Sr$_5$La$_{10}$Ga$_6$Ir$_3$ [I4cm, no. 108]
functional: ML-r2SCAN meta-GGA
ΔH$_f$: -0.53 eV atom⁻¹

orthorhombic Sc3MnC4 [Cmmm]
functional: ML-r2SCAN meta-GGA
ΔH$_f$: -0.51 eV atom⁻¹

RbAuTe [P3m1, no. 156]
functional: ML-r2SCAN+rVV10
ΔH$_f$: -0.67 eV atom⁻¹

Ni3Ag9Pt8Au16 [P-3m1]
functional: ML-r2SCAN meta-GGA
ΔH$_f$: -0.04 eV atom⁻¹

Ag$_3$Y$_7$Ge$_2$S$_8$ [P1, no. 1]
functional: ML-HSEsol
ΔH$_f$: -1.69 eV atom⁻¹

Na$_2$CaMoO$_6$ [P6$_3$/mmc, no. 194]
functional: ML-r2SCAN meta-GGA
ΔH$_f$: -2.07 eV atom⁻¹

Ba$_6$Ca$_5$MgInAu$_6$ [Fm$\bar{3}$m, no. 225]
functional: ML-r2SCAN meta-GGA
ΔH$_f$: -0.58 eV atom⁻¹

La$_2$Ni$_9$SbAs$_3$ [P6$_3$/mmc, no. 194]
functional: ML-r2SCAN meta-GGA
ΔH$_f$: -0.53 eV atom⁻¹

CaYPt4Ga2 [P-6m2]
functional: ML-r2SCAN meta-GGA
ΔH$_f$: -1.04 eV atom⁻¹

Co$_3$InB$_2$ [P6$_3$/mmc, no. 194]
functional: ML-DFT-LDA
ΔH$_f$: -0.24 eV atom⁻¹

BaCuHgAlSe$_4$ [I$\bar{4}$, no. 82]
functional: ML-r2SCAN+rVV10
ΔH$_f$: -1.00 eV atom⁻¹

MgN$_2$ [P4$_3$2$_1$2, no. 96]
functional: ML-HSE06 hybrid DFT
ΔH$_f$: -0.28 eV atom⁻¹